ML-r²SCAN predicts that melt-quenched amorphous GeLaON (33.5 at.% Ge, 1.4 at.% La, 57.3 at.% O and 7.8 at.% N) (remark: a learned potential made the glass) has a formation energy per atom of -1.95 eV per atom.
ML-r2SCAN with hybrid band edges gives the Ge–a-B₂O₃ interface (remark: a learned potential made the glass; this method failed a lab check) a conduction-edge offset (B₂O₃ minus Ge) of 4.88 eV.
ML-r2SCAN+rVV10 with HSE06 band edges predicts that KCl (100) with a MgRh₂O₄ (110) overlayer has a valence-band offset (MgRh₂O₄ minus KCl) of 2.46 eV.
ML-HSE06 + SOC predicts that Si₁₋ₓGeₓ (x = 0.90625)/Si₁₋ₓGeₓ (x = 0.5625) on InP(001) (remark: this method failed a lab check) has a valence-band offset (Si₀.₀₉₃₇₅Ge₀.₉₀₆₂₅ minus Si₀.₄₃₇₅Ge₀.₅₆₂₅) of 0.21 eV.